Properties predicted by machine learning for possibly hypothetical materials

With ML-r2SCAN meta-GGA, we obtain for Al1 As2 O8 Y1 (I-4m2) an optical dielectric constant of 3.4. Calculations on the CaSnO3/LaSc0.75Lu0.25O3 heterojunction on a (001) LaGaO3 substrate with an ML model of a dielectric-dependent hybrid + SOC (remark: this method failed a lab check) yield a CBM of the second layer relative to the first layer of 2.2 eV. Calculations on Ti4C3As (P63/mmc) with ML-r2SCAN, from the Fermi surface yield an average unscreened plasma frequency of 3.7 eV. Calculations on SrTaSbO6 (P-31c) with ML-r2SCAN meta-GGA yield an estimated energy band gap of 3.8 eV. With ML-r2SCAN+rVV10, we obtain for Au1 Li1 S1 (Fddd) a shear modulus of elasticity of 13 GPa. Calculations on K2 O8 S2 (P-1) with ML-r2SCAN meta-GGA yield an estimated energy band gap of 4.8 eV. Calculations on the (103) surface of CaNiRuO4 (Imma) with ML-r2SCAN+U yield an IP of 4.1 eV. Calculations on Ba1 Be1 S2 (Pmc2_1) with ML-r2SCAN meta-GGA yield an effective hole mass of 0.9 mₑ. With ML-r2SCAN meta-GGA, we obtain for Mg8Ga3Ge2 (Cmmm) an E_form of -0.2 eV atom⁻¹. With ML-r2SCAN+rVV10, we obtain for Pt2 S1 Se2 (P2) an estimated energy band gap of 0.1 eV. With an ML model of a dielectric-dependent hybrid + SOC, we obtain for β-Al0.25Ga1.75O3/β-Al1.25In0.25Ga0.5O3 on β-Al0.5In0.25Ga1.25O3(−201) (remark: this method failed a lab check) a VBM of the first layer relative to the second layer of 0.1 eV. With ML-r2SCAN meta-GGA, we obtain for crystalline Mo3ZrN4 on amorphous HfO2 (remark: a learned potential made the glass) an unrelaxed W_sep of 2.3 J m⁻². Calculations on NdSe (Fm-3m) with ML-r2SCAN+rVV10 yield a shear modulus of elasticity of 35 GPa. With ML-r2SCAN+rVV10, we obtain for cubic InP(110) on top of rhombohedral LaCuO2(11-20) (remark: this method failed a lab check) an interfacial work of separation of 0.9 J m⁻². With ML-r2SCAN and r2SCAN+rVV10, we obtain for Bi1 La1 S5 Sn1 (Pnnm) an optical dielectric constant of 9. With ML-HSE06 hybrid DFT, we obtain for interstitial magnesium in Mg1 S1 (P6_3mc) (remark: further charges may be stable) a (1+/0) donor level above the valence band of 4.0 eV. Calculations on WSi4 (Pmn21) with ML-DFT (PBEsol) yield a shear modulus of elasticity of 100 GPa. Calculations on In1 Sb1 Te1 (Pnma) with ML-r2SCAN and r2SCAN+rVV10 yield a static εr of 16. Calculations on a fcc Au(111)/tetragonal Cu2HgSiTe4(001) Schottky contact with ML-r2SCAN+rVV10 with HSE06 band edges (remark: this method failed a lab check) yield a barrier height ΦBn of 0.2 eV. With ML-r2SCAN+rVV10, we obtain for CuZn(110) bonded to CaWO4(001) (scheelite structure) (remark: this method failed a lab check) an interfacial work of separation of 0.4 J m⁻². With ML-r2SCAN meta-GGA, we obtain for crystalline Mo3SnC4 deposited on a-HfSiO4 (remark: a learned potential made the glass; this method failed a lab check) a Φm,eff of 4.5 eV. With ML-r2SCAN meta-GGA, we obtain for Sc3InN2 (P63/mmc) an E_form of -1.6 eV atom⁻¹. Calculations on a (01-12) slab of Mn1 Ta2 V3 (R-3m) with ML-r2SCAN meta-GGA yield a workfunction of 4.0 eV. Calculations on Ag(111) on MgAl2O4(001) (spinel structure) with ML-r2SCAN+rVV10 with HSE06 band edges yield a barrier height ΦBn of 3.3 eV. Calculations on ScSn2 on AlGaSb2(001) with ML-r2SCAN meta-GGA yield an energy per unit interface area of 0.2 J m⁻². With ML-r2SCAN+rVV10 and HSE06, we obtain for C11H10O5 (P21) an optical dielectric constant of 2.8. Calculations on MgO0.33N0.44 glass with ML-r2SCAN with HSE06's shift (remark: a learned potential made the glass; this method failed a lab check) yield an estimated optical band gap (Tauc) of 2.4 eV. With ML-r2SCAN meta-GGA, we obtain for Br1 Hg1 Mo1 O4 (P-1) (remark: without LO-TO splitting) a top zone-centre optical mode of 972 cm^-1. Calculations on Si0.52La0.46Ti0.02O1.59N0.12 glass with ML-r2SCAN meta-GGA (remark: a learned potential made the glass) yield a ΔEf of -3.2 eV atom⁻¹. Calculations on Co9 Ge4 La1 (I4/mcm) with ML-r2SCAN meta-GGA yield a bulk modulus B of 163 GPa. With ML-r2SCAN meta-GGA, we obtain for Li3Ca2Ag3Se8 (C2/m) a plasma energy of 2.7 eV. Calculations on one palladium and one silicon atom with their lattice sites swapped in Pd1 Si1 (Pnma) (charge: 0) with ML-r2SCAN meta-GGA yield a total energy change on exchanging the positions of two nearby atoms of 1.8 eV.